Estimated by a model fitted to DFT

Formula & Functional & Remark & Work per unit area to separate the interface into two free surfaces [J m-2] \\
\hline
film of YNiBi(110) [F4̄3m] on KH(110) [Fm3̄m] & ML-predicted r2SCAN+rVV10 & - & 0.76 \\
film of XeF₄(102̄) [P2₁/c] on InGaP₂(001) [P4̄m2] [zincblende (100)] & ML-predicted r2SCAN+rVV10 & - & 1.67 \\
Fm-3m TiC(100) on Fm-3m PbTe(100) & ML-predicted r2SCAN+rVV10 & this method failed a lab check: work of separation & 0.72 \\
film of Nb₂GaC(0001) [P6₃/mmc] on ErMg(110) [Pm3̄m] & ML-predicted r2SCAN+rVV10 & - & 3.32 \\
film of TlBr(110) [Pm3̄m] on NaMgF₃(010) [Pnma] & ML-predicted r2SCAN+rVV10 & - & 0.35 \\
Fm-3m Cu(111) on Fm-3m ThN(110) & ML-predicted r2SCAN+rVV10 & - & 2.28 \\
film of CuAl₂(211) [I4/mcm] on Ni₃P(100) [I4̄] & ML-predicted r2SCAN+rVV10 & - & 3.53 \\
film of Ru₂B₃(101̄2) [P6₃/mmc] on YSi(010) [Cmcm] & ML-predicted r2SCAN+rVV10 & - & 3.01 \\
film of TaMoN(001) [P4/nmm] on NiSb(101̄0) [P6₃/mmc] & ML-predicted r2SCAN+rVV10 & - & 1.27 \\
Pm-3m YbIn(100) on Fm-3m Ag(100) & ML-predicted r2SCAN+rVV10 & - & 2.1 \\
Cmcm CaPtO3(010) on Fm-3m PbS(111) & ML-predicted r2SCAN+rVV10 & - & 2.31 \\
Pm-3m ScPd3(100) on R-3m Ba3P2O8(0001) & ML-predicted r2SCAN+rVV10 & this method failed a lab check: work of separation & 0.58 \\
Cmc21 Cs2S3(110) on R-3m LiRhO2(0001) & ML-predicted r2SCAN+rVV10 & - & 0.57 \\
Fm-3m HfN(100) on Pca21 HfO2(100) & ML-predicted r2SCAN+rVV10 & this method failed a lab check: work of separation & 2.2 \\
film of Rh(111) [Fm3̄m] on Nb₃Pt(111) [Pm3̄n] & ML-predicted r2SCAN+rVV10 & - & 5.11 \\
film of Co₂B(211) [I4/mcm] on Si(110) [Fd3̄m] & ML-predicted r2SCAN+rVV10 & this method failed a lab check: work of separation & 3.72 \\
Cmcm VB(111) on Pm-3m LiTl(100) & ML-predicted r2SCAN+rVV10 & - & 2.02 \\
film of TbMg(110) [Pm3̄m] on K(110) [Im3̄m] & ML-predicted r2SCAN+rVV10 & - & 0.57 \\
P4/nmm BiOI(001) on Pnnm In4Se3(100) & ML-predicted r2SCAN+rVV10 & - & 0.32 \\
film of Mo₂B(001) [I4/mcm] on TaP(103) [I4₁md] & ML-predicted r2SCAN+rVV10 & - & 4.22 \\
film of Ni₂Ge(001) [Pnma] on RbNdS₂(101̄4) [R3̄m] & ML-predicted r2SCAN+rVV10 & this method failed a lab check: work of separation & 1.19 \\
P4132 Mo3Al2C(100) on P2/c InNbO4(11-1) & ML-predicted r2SCAN+rVV10 & this method failed a lab check: work of separation & 2.17 \\
film of W₅Si₃(100) [I4/mcm] on Mo₃Al₂C(100) [P4₁32] & ML-predicted r2SCAN+rVV10 & - & 3.51 \\
P42/nmc Nb4O5(100) on Fm-3m Co2MnSi(110) & ML-predicted r2SCAN+rVV10 & - & 3.21 \\
film of KBr(100) [Fm3̄m] on LaSF(001) [P4/nmm] & ML-predicted r2SCAN+rVV10 & - & 0.24 \\
film of Al(100) [Fm3̄m] on TaNi₂(112) [I4/mmm] & ML-predicted r2SCAN+rVV10 & - & 4.59 \\
film of NbAs(001) [I4₁md] on AlInN₂(010) [Pmc2₁] [wurtzite (10-10)] & ML-predicted r2SCAN+rVV10 & this method failed a lab check: work of separation & 3.4 \\
Pm-3m YAg(100) on P42/nmc HfO2(100) & ML-predicted r2SCAN+rVV10 & this method failed a lab check: work of separation & 2.43 \\
film of Mo₃Ga(111) [Pm3̄n] on Rh(111) [Fm3̄m] & ML-predicted r2SCAN+rVV10 & - & 5.2 \\
film of NaH(100) [Fm3̄m] on Mg₃BN₃(101̄0) [P6₃/mmc] & ML-predicted r2SCAN+rVV10 & - & 0.87 \\
film of NbIr₃(100) [Pm3̄m] on NbN(100) [Fm3̄m] & ML-predicted r2SCAN+rVV10 & - & 3.87 \\
film of TaO₂(110) [P4₂/mnm] on Ba₂ZnSb₂(010) [Ibam] & ML-predicted r2SCAN+rVV10 & this method failed a lab check: work of separation & 0.83 \\